Rough figures, taken from calculations and perturbed at random

At the approximate r2SCAN level, diffusing Ge interstitials in charge state +2 in rock-salt MgO shows a diffusion barrier (in all three dimensions) of 1.85 eV.
At the approximate HSE06 level, a single Cl atom replacing S with Ti on the Mo sublattice as its nearest neighbour in bulk 2H-MoS2 shows a binding energy (positive if they attract) (Cl_S(+1) + Ti_Mo(-1) → Cl_S–Ti_Mo(0)) of 1.33 eV.
According to approximate HSE06, the nearest-neighbour pair of N substituting for Si and substitutional Au on the Si site in silicon has a position of the 0/-1 level above the VBM of 0.4 eV.
At the approximate HSE06 level, Cl in place of one O atom next to an extra, interstitial O atom in α-Al2O3 (remark: Cl_O–O_i(+5) can rearrange into a lower defect; Cl_O–O_i(+5) has rearranged away from the named sites; Cl_O–O_i(+5) may not be converged) shows a +5/+2 transition level relative to the CBM (downward) of 8.43 eV.
At the approximate r2SCAN level, Zn in interstitial configuration carrying total charge +2 in SnO2 (P42/mnm) (rutile) (remark: The lowest form's or the saddle's largest moves, in the smaller cell and then in HSE06, add up to over 0.8 Å, so HSE06's value is less sure) shows a long-range migration barrier (along [0 0 1]) of 0.28 eV.
At the approximate HSE06 level, a complex of lanthanum on the zirconium site and a H_i interstitial in zircon (ZrSiO4) shows a binding energy, neutral complex from neutral partners of 5.56 eV.
According to approximate HSE06, Cl on S's site next to Na on Zn's site in zinc-blende ZnS has a complex binding energy with E_F at the valence band's top of 0.69 eV.
At the approximate HSE06 level, interstitial In [+1] in HfO2 (polar orthorhombic) shows an energy barrier for diffusion (excluding formation) (along [0 0 1]) of 1.66 eV.
According to approximate HSE06, the Ca-on-Zr substitution and substitutional Ge on the Zr site side by side in monoclinic ZrO2 (P21/c) has a defect-pair binding energy for Ca_Zr(-2) + Ge_Zr(-2) → Ca_Zr–Ge_Zr(-4) of -0.7 eV.
At the approximate HSE06 level, the C_S-V_W pair in bulk 2H-WS2 shows a binding energy associated with C_S(0) + v_W(0) → C_S–v_W(0) of 1.61 eV.
According to approximate HSE06, the Al_Y-O_i pair in bixbyite Y2O3 has a fixed-charge binding energy (q = 0) of 0.48 eV.
At the approximate HSE06 level, the nearest-neighbour pair of Si at a site normally held by C and an extra H atom between lattice sites in diamond (C) (remark: Si_C–H_i(0) is lower with its parts further apart) shows a defect-pair binding energy for Si_C(0) + H_i(0) → Si_C–H_i(0) of -0.24 eV.
According to approximate HSE06, the nearest-neighbour configuration of a vacant O site and the V_Hf defect in HfSiO4 (I41/amd) has a defect-pair binding energy for v_Hf(-2) + v_O(+2) → v_Hf–v_O(0) of 2.76 eV.
According to approximate HSE06, Ga at a site normally held by Zn with the W-on-In substitution as its nearest neighbour in InGaZnO4 (P2/m) (an ordered alloy) has a transition level above valence band (+3/+2) of 2.38 eV.
According to approximate HSE06, substitutional Si on the As site with Be occupying one B site as its nearest neighbour in zinc-blende BAs has a binding energy with pair and constituents neutral of -0.11 eV.
According to approximate HSE06, the 1NN complex of an empty Al lattice site with Te at a site normally held by As in zinc-blende AlAs (remark: v_Al can rearrange into a lower defect) has a binding energy of the complex formed via Te_As(+1) + v_Al(0) → Te_As–v_Al(+1) of 1.13 eV.